ML-r2SCAN meta-GGA predicts that amorphous Sb oxide (remark: a learned potential made the glass) has a static dielectric constant of 15.3.
ML-r2SCAN meta-GGA predicts that Sc₃Ni₂Ga(101̄0) [P6₃cm] has a surface energy of 1.51 J/m².
ML-r2SCAN meta-GGA gives Sr3Ga3Ge2NbO14 [C2/c] a mean electron effective mass of 1.01 electron masses.
ML-r2SCAN+rVV10 with HSE06 band edges gives a Te(Cd) center in Cd₄ZnTe₅ [I4̄] (in the growth that favours it most) (remark: further charges may be stable) a formation energy with Fermi level in mid gap of 1.53 eV.
ML-r2SCAN meta-GGA predicts that Ti₄Sn₃Sb₂Pd₁₂ [P2/m] has a shear modulus of 38.1 GPa.
ML-r2SCAN, quasi-harmonic to first order predicts that Hf2Zr2NiAs2C2 [Immm] has a mean linear thermal expansion at 300 K by r2SCAN of 7.4 10⁻⁶/K.
ML-r2SCAN+rVV10 with HSE06 band edges gives Ga(010) bonded to LaOBr(001) an electron barrier of 1.90 eV.
ML-r2SCAN+rVV10 gives amorphous Hf₀.₇₁La₀.₂₉O₀.₉₄₇N₀.₆₀₅ (remark: a learned potential made the glass) a formation energy of -2.92 eV/atom.